Estimated by a model fitted to DFT

ML-estimated r2SCAN+rVV10 gives the W(110) (Im-3m)/PrCd(100) (Pm-3m) interface an interface separation energy of 3.2 J m-2. ML-estimated r2SCAN+rVV10 gives the Tc(0001) (P6<sub>3</sub>/mmc)/Ge<sub>2</sub>As<sub>2</sub>Te<sub>5</sub>(0001) (P-3m1) interface (remark: this method failed a lab check: work of separation) an interface separation energy of 1.9 J m-2. ML-estimated r2SCAN+rVV10 gives the Ti<sub>3</sub>AlN(110) (Pm-3m)/Cr<sub>3</sub>C<sub>2</sub>(101) (Pnma) interface an interface separation energy of 6.1 J m-2. ML-estimated r2SCAN+rVV10 gives the BiInO<sub>3</sub>(010) (Pna2<sub>1</sub>)/ZnGa<sub>2</sub>O<sub>4</sub>(110) (Fd-3m) interface an interface separation energy of 2.2 J m-2. ML-estimated r2SCAN+rVV10 gives the CoGa(110) (Pm-3m)/Pt(110) (Fm-3m) interface an interface separation energy of 4.3 J m-2. ML-estimated r2SCAN+rVV10 gives K(110) on a rock salt-type VN(110) substrate (remark: this method has passed no lab check, and failed one on pairs that react) a work of interfacial separation per unit area of 1.1 J m-2. ML-estimated r2SCAN+rVV10 predicts that R-3m RbTmS2(10-11) on P-3m1 Nd2O2Se(01-11) has an interface separation energy of 0.9 J m-2. ML-estimated r2SCAN+rVV10 gives the LaRh(010) (Cmcm)/Ni<sub>3</sub>Se<sub>2</sub>(10-11) (R32) interface an interface separation energy of 1.5 J m-2. ML-estimated r2SCAN+rVV10 predicts that Fm-3m Co(110) on P4mm BaTiO3(100) (remark: this method failed a lab check: work of separation) has an interface separation energy of 2 J m-2. ML-estimated r2SCAN+rVV10 gives I41/amd ScVO4(100) on Fm-3m CoO(100) an interface separation energy of 0.8 J m-2. ML-estimated r2SCAN+rVV10 gives the NiO(100) (Fm-3m)/AgAlTe<sub>2</sub>(101) (I-42d) interface an interface separation energy of 0.6 J m-2. ML-estimated r2SCAN+rVV10 predicts that the TaON(100) (P2<sub>1</sub>/c)/HfO<sub>2</sub>(100) (Pca2<sub>1</sub>) interface has an interface separation energy of 3.1 J m-2. ML-estimated r2SCAN+rVV10 predicts that the TiSi<sub>2</sub>(021) (Cmcm)/Co(110) (Fm-3m) interface has an interface separation energy of 4.2 J m-2. ML-estimated r2SCAN+rVV10 gives R-3m Bi(0001) on F-43m GaP(100) (remark: this method failed a lab check: work of separation) an interface separation energy of 0.5 J m-2. ML-estimated r2SCAN+rVV10 predicts that Pmmn Cu3Al(001) on Fddd TiSi2(010) has an interface separation energy of 2.7 J m-2. ML-estimated r2SCAN+rVV10 gives the YSi<sub>2</sub>(103) (I4<sub>1</sub>/amd)/TaP(001) (I4<sub>1</sub>md) interface an interface separation energy of 3.8 J m-2. ML-estimated r2SCAN+rVV10 gives the Mo<sub>5</sub>Si<sub>3</sub>(110) (I4/mcm)/Cu<sub>2</sub>CdSiTe<sub>4</sub>(110) (I-42m) interface (remark: this method failed a lab check: work of separation) an interface separation energy of 2.2 J m-2. ML-estimated r2SCAN+rVV10 gives the Ni(110) (Fm-3m)/W<sub>2</sub>C(101) (Pbcn) interface an interface separation energy of 5 J m-2. ML-estimated r2SCAN+rVV10 gives the SrNbO<sub>3</sub>(010) (Pnma)/ZrO<sub>2</sub>(100) (Pca2<sub>1</sub>) interface (remark: this method failed a lab check: work of separation) an interface separation energy of 1.5 J m-2. ML-estimated r2SCAN+rVV10 predicts that Ce(111) on a Ti-terminated Mn5Si3-type Ti<sub>5</sub>Si<sub>3</sub>(10−11) substrate (remark: this method has passed no lab check, and failed one on pairs that react) has a work of interfacial separation per unit area of 2.8 J m-2. ML-estimated r2SCAN+rVV10 predicts that the TbZn(111) (Pm-3m)/HgI<sub>2</sub>(001) (P4<sub>2</sub>/nmc) interface (remark: this method failed a lab check: work of separation) has an interface separation energy of 2.6 J m-2. ML-estimated r2SCAN+rVV10 gives Pm-3m HfRu(110) on Fddd BaAu2P4(001) (remark: this method failed a lab check: work of separation) an interface separation energy of 3.2 J m-2. ML-estimated r2SCAN+rVV10 gives the Cu<sub>6</sub>Sn<sub>5</sub>(001) (C2/c)/HfW<sub>2</sub>(110) (Fd-3m) interface an interface separation energy of 3.9 J m-2. ML-estimated r2SCAN+rVV10 predicts that the Pd<sub>3</sub>S(001) (Cmcm)/Ta<sub>2</sub>O<sub>5</sub>(100) (C2/c) interface (remark: this method failed a lab check: work of separation) has an interface separation energy of 1 J m-2. ML-estimated r2SCAN+rVV10 predicts that the Fe(111) (Im-3m)/Ir(111) (Fm-3m) interface has an interface separation energy of 4.6 J m-2. ML-estimated r2SCAN+rVV10 gives the ZnAs<sub>2</sub>(100) (P2<sub>1</sub>/c)/SrH<sub>2</sub>(100) (Pnma) interface an interface separation energy of 0.9 J m-2. ML-estimated r2SCAN+rVV10 predicts that the CaNb<sub>2</sub>O<sub>6</sub>(010) (Pbcn)/BeSe(100) (F-43m) interface has an interface separation energy of 1.6 J m-2. ML-estimated r2SCAN+rVV10 gives the La<sub>2</sub>BiO<sub>2</sub>(103) (I4/mmm)/TiSi<sub>2</sub>(001) (Fddd) interface an interface separation energy of 1.6 J m-2. ML-estimated r2SCAN+rVV10 predicts that the W<sub>2</sub>B(211) (I4/mcm)/Be(0001) (P6<sub>3</sub>/mmc) interface has an interface separation energy of 4.3 J m-2. ML-estimated r2SCAN+rVV10 predicts that F-43m LiAlSi(110) on I41/amd BaCu2O2(001) has an interface separation energy of 1.5 J m-2. ML-estimated r2SCAN+rVV10 predicts that the Al(100) (Fm-3m)/NdPt<sub>2</sub>(100) (Fd-3m) interface has an interface separation energy of 3.6 J m-2. ML-estimated r2SCAN+rVV10 gives the Al(100) (Fm-3m)/AuZn(100) (Pm-3m) interface an interface separation energy of 2.5 J m-2.